These calculated values have been blurred a little, so none is exact

monoclinic hafnium dioxide [P2$_1$/c], substitutional Y on the Hf site neighboring an O-site vacancy by approximate HSE06 -> binding energy (positive if they attract) (between neutral defects) 3.98 eV